formula	space group	case	method	remark	result
Cu₂PO₃(SbO₄)	Cm, monoclinic	-	ML-r²SCAN	-	mean electron effective mass 8.6 electron masses
Na (110) on top of Sc₂Si₂O₇ (110)	-	-	ML-r2SCAN+rVV10 with HSE06 band edges	-	electron barrier 0.92 eV
Ga₃AsP₂	F4̄3m, cubic	Ga antisite on the As site	ML-HSE06	further charges may be stable	transition level above valence band (0/-1) 0.61 eV
MnCoIn₂ intermetallic	I4/mmm, tetragonal	-	ML-PBEsol	-	shear modulus 50 GPa
P6₂22 NbSi₂ (0001) deposited on R3m InSe (0001)	-	-	ML-r2SCAN+rVV10	this method failed a lab check	work of separation 0.69 J/m²
CaZn₃Te₄ (calcium zinc telluride)	I4̄2m, tetragonal	-	ML-r2SCANh	-	static dielectric constant 9.7
Be₄As₂Se₃S₄(010) surface	Pmn2₁, orthorhombic	-	ML-r²SCAN	-	ionization potential 5.70 eV
KMo₆Se₇ (potassium molybdenum selenide)	R3̄, rhombohedral	-	ML-r²SCAN	-	estimated band gap 0.00 eV
Na6Sr4AcGa2B3O16	P-1	-	ML-r²SCAN	-	mean electron effective mass 0.49 electron masses
amorphous Si₁₅.₅Al₁₃.₈Na₁₂.₆O₅₈.₁	-	-	ML-r²SCAN	a learned potential made the glass	static dielectric constant 6.04
Rh₂CuB (rhodium copper boride)	Pnma, orthorhombic	(100)-oriented surface	ML-r²SCAN	-	work function 4.70 eV
In₀.₆₂₅Ga₀.₃₇₅P–GaAs₀.₈₁₂₅Sb₀.₁₈₇₅ heterointerface (substrate: InP(001))	-	-	ML-HSE06 + spin-orbit coupling	this method failed a lab check	electron barrier from the first layer into the second -0.19 eV
Fr₈Na₄Ti₃VCl₂₄	P1̄, triclinic	-	ML-HSE06	-	estimated band gap 1.90 eV
Fd3̄m ZrMo₂ (111) deposited on F4̄3m GaAs (110)	-	-	ML-r2SCAN+rVV10	this method failed a lab check	work of separation 3.13 J/m²
LiSiP₂SeO	P2₁, monoclinic	-	ML-r²SCAN	-	formation energy -1.06 eV per atom
SrPd2Sn	Pnma	-	ML-r²SCAN	-	shear modulus 24.8 GPa